Within ML-r²SCAN, Ba$_3$Co$_5$HfSi$_6$ (Imm2) is found to have an estimated energy band gap of 0.00 eV.

Within ML-r²SCAN, CrIr2 (Cmcm) is found to have an estimated energy band gap of 0.00 eV.

Within ML-r²SCAN, O$_4$PtSi (P2$_1$/c) is found to have an estimated energy band gap of 1.17 eV.

Within ML-r²SCAN, As$_3$Hf$_2$SeY$_2$ (P6$_3$mc) is found to have an estimated energy band gap of 0.00 eV.